Estimated by a model fitted to DFT

When HgIn(01-12) on an As(0001) substrate is calculated with estimated r2SCAN+rVV10, the separation work is 0.57 J/m². When Ta3N5(110) on a Ta2O5(110) substrate is calculated with estimated r2SCAN+rVV10, the separation work is 1.41 J/m². When NbP(103) on a TaB(001) substrate is calculated with estimated r2SCAN+rVV10, the separation work is 3.5 J/m². We ran estimated r2SCAN+rVV10 on Cu3Au(111) on top of WSi2(101) (remark: this method has passed no lab check, and failed one on pairs that react) and found that its ideal work of separation (W_sep) is 3.07 J/m². We ran estimated r2SCAN+rVV10 on P63/mmc C(0001) on P-31m Li2ZrF6(10-11) (remark: this method failed a lab check: work of separation) and found that its separation work is 0.21 J/m². We ran estimated r2SCAN+rVV10 on TaP(103) on a BaAu2O4(112) substrate (remark: this method failed a lab check: work of separation) and found that its separation work is 2.93 J/m². When ZrSiSe(001) on a LaSeF(10-10) substrate is calculated with estimated r2SCAN+rVV10 (remark: this method failed a lab check: work of separation), the separation work is 0.49 J/m². When TaAs2(20-1) on a SrNiF6(11-20) substrate is calculated with estimated r2SCAN+rVV10 (remark: this method failed a lab check: work of separation), the separation work is 1.31 J/m². When ZrTe2(0001) on a K2HgO2(110) substrate is calculated with estimated r2SCAN+rVV10 (remark: this method failed a lab check: work of separation), the separation work is 0.29 J/m². We ran estimated r2SCAN+rVV10 on NdMg2(100) on an AlGaN2(010) [wurtzite (10-10)] substrate (remark: this method failed a lab check: work of separation) and found that its separation work is 2.38 J/m². When Ca(111) on top of WSi2(110) is calculated with estimated r2SCAN+rVV10 (remark: this method has passed no lab check, and failed one on pairs that react), the ideal work of separation (W_sep) is 2.17 J/m². We ran estimated r2SCAN+rVV10 on Ru5Si3(100) on an IrO2(100) substrate and found that its separation work is 3.39 J/m². When Pm-3m LaPb3(110) on P6/mmm LaZn5(10-10) is calculated with estimated r2SCAN+rVV10, the separation work is 1.83 J/m². We ran estimated r2SCAN+rVV10 on Pnma Ru2Si(001) on P6/mmm YSi2(10-11) and found that its separation work is 3.68 J/m². When Ag(001) on top of PdSi(111) is calculated with estimated r2SCAN+rVV10 (remark: this method has passed no lab check, and failed one on pairs that react), the ideal work of separation (W_sep) is 2.05 J/m². When BaMg2As2(0001) on an AgAlTe2(101) substrate is calculated with estimated r2SCAN+rVV10, the separation work is 0.62 J/m². When Te3SeO8(001) on a cubic GaN(100) substrate is calculated with estimated r2SCAN+rVV10, the separation work is 0.95 J/m². We ran estimated r2SCAN+rVV10 on La(001) on top of HfSi2(111) (remark: this method has passed no lab check, and failed one on pairs that react) and found that its ideal work of separation (W_sep) is 2.91 J/m². We ran estimated r2SCAN+rVV10 on KMgH3(110) on a Bi2MgO6(110) substrate and found that its separation work is 2.33 J/m². We ran estimated r2SCAN+rVV10 on I4/mmm WSi2(001) on Pnma PtSi(101) and found that its separation work is 3.04 J/m². When Nb4AlC3(0001) on a BaO(100) substrate is calculated with estimated r2SCAN+rVV10 (remark: this method failed a lab check: work of separation), the separation work is 1.07 J/m². We ran estimated r2SCAN+rVV10 on I4/mcm W5Si3(100) on Fm-3m Th(100) and found that its separation work is 3.03 J/m². We ran estimated r2SCAN+rVV10 on Ru7B3(10-10) on a Ni2Si(100) substrate and found that its separation work is 4.36 J/m². We ran estimated r2SCAN+rVV10 on CoSi(100) on a BaCeO3(010) substrate (remark: this method failed a lab check: work of separation) and found that its separation work is 1.82 J/m².